Estimated by a model fitted to DFT

Q: What does ML-predicted HSE06 give for a complex of O on the Te site and Li in an interstitial position in CdTe (cadmium(II) telluride)?
A: The pairing energy for EF at the VBM (positive means attraction) is 0.15 eV.

Q: What does ML-estimated HSE06 give for B on Zr's site next to Mg on Zr's site in monoclinic ZrO2 [P21/c]?
A: The pairing energy for B_Zr[−1] + Mg_Zr[0] ⇌ (B_Zr-Mg_Zr)[−1] (positive means attraction) is 1.15 eV.

Task: estimate the estimated HSE06 result for Ca on Ga's site next to N on P's site in zinc-blende GaP [F-43m].
Answer: pairing energy for Ca_Ga[−1] + N_P[0] ⇌ (Ca_Ga-N_P)[−1] (positive means attraction) 0.77 eV

Task: estimate the ML-predicted HSE06 result for a complex of Be in an interstitial position and Li in an interstitial position in Ge (germanium).
Answer: pairing energy for neutral pair from neutral constituents (positive means attraction) 0.51 eV

Task: estimate the ML-estimated HSE06 result for a complex of Ag on the In site and C on the P site in InP (indium monophosphide).
Answer: pairing energy for Ag_In[0] + C_P[−1] + 2 h⁺ ⇌ (Ag_In-C_P)[+1] (positive means attraction) 0.4 eV

Q: What does ML-predicted HSE06 give for a complex of As on the Hf site and H in an interstitial position in baddeleyite-type hafnium(IV) oxide?
A: The pairing energy for Fermi level at the host's own trapped hole's level (positive means attraction) is 0.2 eV.

Task: estimate the ML-predicted HSE06 result for a complex of Mg on the Ge site and Sb on the Ge site in tetragonal germanium(IV) oxide.
Answer: pairing energy for Mg_Ge[−2] + Sb_Ge[+1] ⇌ (Mg_Ge-Sb_Ge)[−1] (positive means attraction) 0.93 eV

Q: What does surrogate HSE06 give for a complex of Ca on the Ce site and Co in an interstitial position in ceria (ceric oxide)?
A: The pairing energy for Ca_Ce[−2] + Coᵢ[+3] ⇌ (Ca_Ce-Coᵢ)[+1] (positive means attraction) is 1.58 eV.

Q: What does estimated HSE06 give for a complex of a substitutional Pd atom and a substitutional S atom in Si (elemental silicon)?
A: The pairing energy for neutral pair from neutral constituents (positive means attraction) is 1.77 eV.

Q: What does ML-estimated HSE06 give for a complex of Be on the C site and Bi on the C site in 4H-carborundum [P6₃mc]?
A: The pairing energy for Be_C[−1] + Bi_C[+1] ⇌ (Be_C-Bi_C)[0] (positive means attraction) is 1.38 eV.

Q: What does ML-predicted HSE06 give for a complex of interstitial Ga and K in an interstitial position in GaAs (gallium monoarsenide)?
A: The pairing energy for Gaᵢ[+1] + Kᵢ[+1] ⇌ (Gaᵢ-Kᵢ)[+2] (positive means attraction) is -0.07 eV.

Task: estimate the ML-estimated HSE06 result for a complex of B on the La site and C on the La site in A-lanthanum sesquioxide.
Answer: pairing energy for neutral pair from neutral constituents (positive means attraction) 1.03 eV

Task: estimate the ML-HSE06 result for Na on C's site next to interstitial H in C [Fd-3m].
Answer: pairing energy for neutral pair from neutral constituents (positive means attraction) 4.3 eV

Q: What does estimated HSE06 give for a complex of P on the As site and Co in an interstitial position in AlAs (aluminium arsenide)?
A: The pairing energy for neutral pair from neutral constituents (positive means attraction) is 0.14 eV.

Task: estimate the surrogate HSE06 result for a complex of N on the O site and F in an interstitial position in rutile titanium(IV) oxide.
Answer: pairing energy for N_O[+4] + Fᵢ[−1] ⇌ (N_O-Fᵢ)[+3] (positive means attraction) 0.84 eV

Task: estimate the surrogate HSE06 result for Mn on Ga's site next to P on Ga's site in wurtzite GaN [P63mc].
Answer: pairing energy for Mn_Ga[−1] + P_Ga[+2] ⇌ (Mn_Ga-P_Ga)[+1] (positive means attraction) 1.15 eV